Surrogate-model predictions

compound, method, remark, W_sep [J m⁻²]
NaI(110) covered by TiAl(001), estimated r2SCAN+rVV10, this method failed a lab check: work of separation, 0.7
Ca(001) on top of Ti-terminated 211 MAX-type Ti2SC(0001), estimated r2SCAN+rVV10, "this method has passed no lab check, and failed one on pairs that react", 1.9
Cmcm NiB(010) on I4/m Hf5Te4(110), estimated r2SCAN+rVV10, -, 1.7
AgCoO2(0001) covered by Nb5Si3(110), estimated r2SCAN+rVV10, this method failed a lab check: work of separation, 3